Estimated by a model fitted to DFT

[ML-r2SCAN+rVV10] film of Cr₂AlC(101̄0) on AlWO₄(201̄) (remark: this method failed a lab check: work of separation): interface separation energy = 1.6 J/m2